Estimates, from a fitted model

# ML-estimated band gap [eV]; ML-estimated coefficient of linear thermal expansion [10⁻⁶/K]; ML-estimated compression modulus [GPa]; ML-estimated high-frequency dielectric constant; ML-estimated Debye θ [kelvins]
In₁.₈Cu₀.₂Se₂.₆: 1.3 11.0 36.0 7.3 180
ZnGdCsO₃: 4.6 13.6 74 3.7 290
La2SnO2Se2.76S0.24: 1.7 13.0 67 6.5 260
Ni0.99Nb0.01O: 3.8 11.0 189 5.3 590
In₂NaTe₃Br: 1.7 22.3 18.9 6.4 140
Na2Zn3Ge2S8: 3.2 12.9 34.5 4.6 270
RuBaTeO₆: 1.2 8.2 84 4.5 320
GaSb₀.₈₇As₀.₁₃: 0.64 6.6 59 14 280
AuBi₄K₇Br₂₂: 2.2 32.8 15.2 4.1 130
PbHgSrS₄: 2.1 15.1 37.0 6.8 190
Rb₀.₀₈K₀.₉₂BrO₃: 5.2 55.6 18.9 2.8 240
K2HfO3: 5.1 17.7 58 3.0 320
Sc₂Y₂SrO₇: 5.6 9.5 154 4.1 550
BiFe₂As₃O₁₂: 2.2 7.2 93 4.3 380
Cu₂CdGeS₂.₉Se₁.₁: 1.8 9.3 73 7.2 270
Mn4Ta0.8Nb1.2O9: 2.8 9.0 150 4.7 440
K₅.₇₅Na₀.₂₅SnO₅: 3.4 24.6 39.1 2.7 300
In3AlAs4 (F-43m): 0.9 5.4 63 11 270
ZnMgGeSe₄: 2.3 9.5 40.7 6.1 240
Al₀.₁₃Fe₁.₈₇O₃: 2.3 9.4 205 6.1 580
Bi₂V₂S₀.₃₅O₆.₆₅: 1.6 10.6 65 5.9 310
OsCoMg₂O₆: 0.59 9.0 166 7.7 480
LuHO₂: 5.7 10.1 106 3.6 370
Cs₀.₉Tl₀.₁I₃Pb: 1.8 32.8 12.0 5.2 100
O₂Te₀.₉₅W₀.₀₅: 3.4 15.7 51 5.2 250
NbGaCa₂O₆: 3.9 10.0 165 4.3 550
Cu₃Ta₂RbS₅: 1.1 16.3 43.8 8 210
PrNa₃Sb₂ (P3̄m1): 0.73 23.1 33.1 10 240
GaRbTe₂: 1.7 28.3 17.7 5.8 150
Ba₂Ni₀.₄₉Zn₀.₅₁TeO₆: 3.4 12.5 112 3.9 350
GeO₁.₂Se₀.₈: 3.2 9.2 26.3 4.1 250
Na₄MgSn₂Se₆ (C2): 2.0 22.4 28.3 5.7 210